Machine-learned estimates follow: all values approximate what the named method would give, and none is a calculation or measurement. Some random noise has been added.

For the nearest-neighbour configuration of substitutional In on the Si site and Sr substituting for Ge in SiGe, ordered as zinc blende (the real alloy is random) (remark: all defects neutral), the estimated HSE06 defect-pair binding energy is 0.66 eV.
The segregation energy (minimum dopant energy over interface sites minus its energy within the semiconductor) that estimated r2SCAN assigns to the YPt2/Si(110) interface with the P_Si substitutional defect (remark: an idealized interface) is -1.2 eV.
When Mo-ended rhombohedral MoB2-type MoB2(0001) covered first with a sheet density of 1.1e15 Ti atoms per cm² and then with Au(111) (remark: not checked against measurements) is treated with estimated r2SCAN, the relaxed work of separation (cost per unit area of detaching the film, with the impurity on the more favourable face) is 4.15 J/m².
For the nearest-neighbour configuration of one Mg atom in place of a host Si atom and interstitial Ru in silicon, the pair dissociation energy (energy needed to split the neutral pair into isolated neutral defects) at the estimated HSE06 level of theory is 2.49 eV.
